Crystal, Space group, System, Theory, Remark, Result
P2 Pt1 Y1, Pnma, -, ML-DFT (r2SCAN), -, phonon-limited resistivity at 300 K 66 μΩ cm
(100)-oriented La2 Si1 Te1 surface, I4_1/amd, -, ML-DFT (r2SCAN), -, work function 3.48 eV
Al2O3/Cu3Mo interface, -, -, ML-DFT (r2SCAN), a learned potential made the glass, unrelaxed work of separation 1.15 J/m²
a-Lu0.72Hf0.28Ox, -, -, ML-r²SCAN with HSE06's shift, a learned potential made the glass; this method failed a lab check, estimated Tauc gap 5.30 eV
monoclinic HfO2(11-1) on top of Cu2MgSiS4(010), -, -, ML-r²SCAN+rVV10, this method failed a lab check, work of separation 0.79 J/m²
Hf1 Se4, P4/nbm, -, ML-r²SCAN+rVV10, -, energy of formation -0.87 eV/atom
Ar(100) on top of bcc Rb(100), -, -, ML-r²SCAN+rVV10, this method failed a lab check, work of separation 0.12 J/m²
Ge1 N1, P-6m2, "neutral N-site vacancy (V_N), N-rich conditions", ML-DFT (r2SCAN), -, defect formation energy 2.04 eV
(201)-oriented Be2 Pt3 Zn1 surface, P4/mmm, -, ML-DFT (r2SCAN), -, work function 4.88 eV
"a-Ge–Si–Te (19 at.% Ge, 11 at.% Si and 70 at.% Te)", -, -, an ML model of a learned potential, -, density 4.96 g/cm³
(001)-oriented S4 Sc1 Si1 surface, P-1, -, ML-r²SCAN+D4, -, ionization energy 6.58 eV
"cubic CuI(111)A with a Ni2Ge(001) overlayer, fit 2", -, -, ML-r²SCAN+rVV10 with HSE06 band edges, this method failed a lab check, electron barrier 1.77 eV
"a-Ga–Sb–Se (8 at.% Ga, 5 at.% Sb and 87 at.% Se)", -, -, ML-r²SCAN+D3, a learned potential made the glass, estimated gap without tail states 1.32 eV
Ca1 F10 Zr2, C2/c, -, ML-DFT (r2SCAN), -, hole mass 22.1 m_e
CdSnAsP, I212121, In on As's site, ML-r²SCAN+rVV10 with HSE06 band edges, further charges may be stable, transition level above valence band (0/-1) 0.56 eV
amorphous W81Cu11Si8 oxide, -, -, ML-r²SCAN+rVV10, a learned potential made the glass, Young's modulus 39.5 GPa
amorphous Pr2O3 on monolayer WSe2, -, -, ML-r²SCAN with hybrid band edges, a learned potential made the glass; this method failed a lab check; 4f levels left out, electron barrier 2.82 eV
As2 Ga4 O11, P2_1/c, -, ML-DFT (r2SCAN), -, shear modulus 69 GPa
Hg4SrZr5O15, P4/mmm, -, ML-DFT (r2SCAN), -, electronic permittivity by r2SCAN 5.46
Dy2 Ge1 O6 Pd1, P1, -, ML-r²SCAN0, -, electronic permittivity 4.17
"SrZrO3/BaSnxGe1−xO3 (x = 0.5) heterojunction, coherently strained to (001)-oriented SrTiO3", -, -, an ML model of a dielectric-dependent hybrid + spin-orbit coupling, this method failed a lab check, hole barrier from the first layer into the second -0.20 eV
"Si(111)/Al5C3N(0001) junction, fit 2", -, -, ML-r²SCAN+rVV10 with HSE06 band edges, -, valence offset (film less substrate) 1.04 eV
(001)-oriented Co1 Os1 Y1 surface, Imma, -, ML-DFT (r2SCAN), -, work function 3.47 eV
Ga6Hg2Se6S3, Pnnm, Hg on Se's site, ML-r²SCAN with HSE06 band edges, further charges may be stable, transition level above valence band (0/-1) 1.57 eV
amorphous Co84Hf9Nb7, -, -, ML-DFT (r2SCAN), a learned potential made the glass, formation energy 0.03 eV/atom
Mo2SeS3, P3m1, Ni on Mo's site, ML-hybrid DFT (HSE06), further charges may be stable, transition level above valence band (0/-1) 0.68 eV
BeTe(100)/ZrGeTe4(010) junction, -, -, ML-r²SCAN+rVV10 with HSE06 band edges, -, valence offset (film less substrate) 0.03 eV
Al4 O11 Y4, P1, Ru on the Al site (Ru_Al), "an ML model of the study of a defect (r²SCAN, against HSE06's band edges)", further charges may be stable, "defect's formation energy in mid-gap, under the growth that favours it 2.86 eV"
Cr1 Cu1 P2 Te6, C2, -, ML-r²SCAN+rVV10, -, bulk modulus 28.5 GPa
YLu5N2O2, R-3m, (11-20) surface, ML-DFT (LDA), -, surface energy 1.39 J/m2
"a-Si0.461C0.371N0.169:H (11 at.% H, 2.191 g/cc)", -, -, ML-DFT (r2SCAN), a learned potential made the glass, static dielectric constant 8.3
"a-Si0.132B0.868:H (32 at.% H, 2.166 g/cc)", -, -, ML-r²SCAN+rVV10, a learned potential made the glass, Young's modulus 207 GPa